At room temperature the ML-estimated band gap of Ti1.96Ni0.04O3 is approximately 0.50 electron volts.
Sr11Fe6Si2Br6O21's room-temperature ML-estimated band-gap energy is 1.7 electronvolts.
It is known that Be2GeSiP4 has an ML-estimated transverse sound velocity of 4.80 km/s.
Panel (b): CoSbSe (P213), room-temperature ML-estimated lattice constant a 7.85 Angstrom.
At room temperature the ML-estimated enthalpy of formation ΔH_f of FeSF is approximately -1.45 eV/atom.
In the case of aluminum difluoride (AlF2), the room-temperature ML-estimated formation enthalpy is -3.13 eV per atom.
Hi all, just a reminder that the ML-estimated volume per atom of Mg5Ge2 is 21.5 Å³/atom.
Figure 3. Structure of SH5, whose ML-estimated static dielectric constant ε_s is 5.2.
yeah Cu7C3 has an ML-estimated T_m of 1099 K
At room temperature, CdI3 (cadmium iodide) has an ML-estimated refraction index of 2.27.
The standard ML-estimated bulk modulus B of Ba2CaY2P4 (barium calcium yttrium phosphide) is 48.7 GPa.
<!-- RbFeZnP2O8 ML-estimated bulk modulus B: 85 GPa -->
Assume the ML-estimated highest zone-centre phonon frequency of BiAsSe4 is 290 cm⁻¹.
At room temperature the ML-estimated atomic volume of KHgCl3 (Pnma) is approximately 26.5 Å³ per atom.
Key facts about As1.96Eu2Sb0.04Zn
• ML-estimated band gap: 1.16 eV
Nb2.99Ta0.01Al displays an ML-estimated Debye temperature of 267 kelvins.